Machine-learning estimates, not calculations

Task: estimate the estimated r2SCAN+rVV10 result for the Li-terminated γ-LiAlO2-type LiAlO$_2$(101)/Al$_3$Sc(111) interface (remark: this method failed a lab check: a work of adhesion's change between two substrates).
Answer: W$_{sep}$ 0.88 J/m²

Q: What does estimated r2SCAN+rVV10 give for a film of NbC(100) on ZnF$_2$(100) (remark: this method failed a lab check: work of separation)?
A: The W$_{sep}$ is 1.26 J/m².

Q: What does estimated r2SCAN+rVV10 give for a film of PrMg$_2$(100) on PdSi(101)?
A: The W$_{sep}$ is 2.74 J/m².

Task: estimate the estimated r2SCAN+rVV10 result for a film of Sr$_2$Nb$_5$O$_9$(001) on YPt$_3$(100).
Answer: W$_{sep}$ 2.56 J/m²

Q: What does estimated r2SCAN+rVV10 give for R-3m PtTe(0001) on Im-3m Fe(111)?
A: The W$_{sep}$ is 2.59 J/m².

Task: estimate the estimated r2SCAN+rVV10 result for a film of V$_3$Si(100) on Zn(0001).
Answer: W$_{sep}$ 2.89 J/m²

Q: What does estimated r2SCAN+rVV10 give for a film of ZrSi(111) on Ir(100)?
A: The W$_{sep}$ is 4.9 J/m².

Q: What does estimated r2SCAN+rVV10 give for a film of SrN$_6$(011) on Ge(100)?
A: The W$_{sep}$ is 0.37 J/m².

Task: estimate the estimated r2SCAN+rVV10 result for a film of YCo$_5$(11$\bar{2}$1) on TiRe(100).
Answer: W$_{sep}$ 4.7 J/m²

Q: What does estimated r2SCAN+rVV10 give for a film of MnPd(001) on WS$_2$(0001) (remark: this method failed a lab check: work of separation)?
A: The W$_{sep}$ is 1.11 J/m².

Q: What does estimated r2SCAN+rVV10 give for Ibam SiSe2(110) on F-43m SiGe(110)?
A: The W$_{sep}$ is 0.33 J/m².

Q: What does estimated r2SCAN+rVV10 give for a film of CuGaSe$_2$(110) on SrCN$_2$(01$\bar{1}$2)?
A: The W$_{sep}$ is 0.91 J/m².

Task: estimate the estimated r2SCAN+rVV10 result for Al(111) on Ta2C(01−12) (anti-CdI2 structure) (remark: this method has passed no lab check, and failed one on pairs that react).
Answer: W$_{sep}$ 3.44 J/m²

Task: estimate the estimated r2SCAN+rVV10 result for a film of ScPt$_3$(100) on Ni(100).
Answer: W$_{sep}$ 4.21 J/m²

Q: What does estimated r2SCAN+rVV10 give for a film of NiAl(110) on CdBr$_2$(0001) [4H polytype] (remark: this method failed a lab check: work of separation)?
A: The W$_{sep}$ is 0.23 J/m².

Task: estimate the estimated r2SCAN+rVV10 result for Ag(001) on LiF(110) (rock salt structure) (remark: this method failed a lab check: a work of adhesion's change between two substrates).
Answer: W$_{sep}$ 0.47 J/m²

Q: What does estimated r2SCAN+rVV10 give for a film of Ta(100) on Ni$_3$C(10$\bar{1}$4)?
A: The W$_{sep}$ is 5.35 J/m².

Task: estimate the estimated r2SCAN+rVV10 result for a film of Cs$_2$S$_3$(010) on Si(100).
Answer: W$_{sep}$ 0.88 J/m²

Task: estimate the estimated r2SCAN+rVV10 result for a film of Pd(100) on NiAs(10$\bar{1}$1).
Answer: W$_{sep}$ 3.25 J/m²

Task: estimate the estimated r2SCAN+rVV10 result for F-43m CuBr(110) on P4/nmm PrOI(001).
Answer: W$_{sep}$ 0.19 J/m²

Q: What does estimated r2SCAN+rVV10 give for a film of Pd$_4$S(100) on LuRh$_2$(110)?
A: The W$_{sep}$ is 3.7 J/m².

Task: estimate the estimated r2SCAN+rVV10 result for a film of Fe$_3$C(110) on FeAs$_2$(010) (remark: this method failed a lab check: work of separation).
Answer: W$_{sep}$ 2.06 J/m²

Q: What does estimated r2SCAN+rVV10 give for the rhombohedral perovskite-type LaAlO$_3$(10$\bar{1}$4)/Hf(0001) interface (remark: this method failed a lab check: a work of adhesion's change between two substrates)?
A: The W$_{sep}$ is 2.4 J/m².

Q: What does estimated r2SCAN+rVV10 give for a film of TiSi$_2$(111) [Fddd] on AgAlSe$_2$(101) (remark: this method failed a lab check: work of separation)?
A: The W$_{sep}$ is 1 J/m².

Q: What does estimated r2SCAN+rVV10 give for a film of InF$_3$(01$\bar{1}$2) on hexagonal GaN(10$\bar{1}$0)?
A: The W$_{sep}$ is 1.27 J/m².

Task: estimate the estimated r2SCAN+rVV10 result for Pnma IrGe(001) on Pm-3m Ti3InN(100).
Answer: W$_{sep}$ 3.71 J/m²

Q: What does estimated r2SCAN+rVV10 give for a film of V$_8$N(100) on CuAu(101)?
A: The W$_{sep}$ is 4.27 J/m².

Task: estimate the estimated r2SCAN+rVV10 result for Pm-3m TbMg(100) on P63/mcm Sc5Ge3(10-11).
Answer: W$_{sep}$ 2.25 J/m²

Q: What does estimated r2SCAN+rVV10 give for the rutile-type OsO$_2$(110)/Ag(001) interface (remark: this method has passed no lab check, and failed one on pairs that react)?
A: The W$_{sep}$ is 1.48 J/m².

Q: What does estimated r2SCAN+rVV10 give for a film of WN(10$\bar{1}$0) on RuAl(110)?
A: The W$_{sep}$ is 3.06 J/m².

Task: estimate the estimated r2SCAN+rVV10 result for the B-type pentoxide-type Ta$_2$O$_5$(110)/Na(110) interface (remark: this method failed a lab check: a work of adhesion's change between two substrates).
Answer: W$_{sep}$ 1.26 J/m²

Q: What does estimated r2SCAN+rVV10 give for Fd-3m ZrW2(100) on Pbam Y4C5(010)?
A: The W$_{sep}$ is 3.68 J/m².